Machine-learning estimates, not calculations

With surrogate DFT-HSE06, we obtain for the Ni$_{\mathrm{Hf}}$–Be$_{\mathrm{Hf}}$ center in baddeleyite-type HfO$_{2}$ a complex binding energy (E$_{F}$ at midgap, positive if bound) of -0.4 eV. With ML-predicted DFT-HSE06, we obtain for the Na$_{\mathrm{Ga}}$–Li$_{\mathrm{Ga}}$ center in wurtzite GaN (space group P6$_{3}$mc) a complex binding energy (Li$_{\mathrm{Ga}}^{2-}$ + Na$_{\mathrm{Ga}}^{2-}$ → (Li$_{\mathrm{Ga}}$-Na$_{\mathrm{Ga}}$)$^{4-}$, positive if bound) of -1.87 eV. With ML-DFT-HSE06, we obtain for the Y$_{\mathrm{Zr}}$–Se$_{\mathrm{O}}$ center in baddeleyite (ZrO$_{2}$) a complex binding energy (Se$_{\mathrm{O}}^{4+}$ + Y$_{\mathrm{Zr}}^{-}$ → (Se$_{\mathrm{O}}$-Y$_{\mathrm{Zr}}$)$^{3+}$, positive if bound) of 1.11 eV. Calculations on the In$_{\mathrm{Si}}$–Ge$_{\mathrm{Si}}$ center in 4H-SiC with ML-DFT-HSE06 yield a complex binding energy (E$_{F}$ at the VBM, positive if bound) of -0.07 eV. Calculations on the Cu$_{\mathrm{i}}$–Hf$_{\mathrm{Al}}$ center in alpha-Al$_{2}$O$_{3}$ with ML-estimated DFT-HSE06 yield a complex binding energy (E$_{F}$ at the VBM, positive if bound) of -1.12 eV.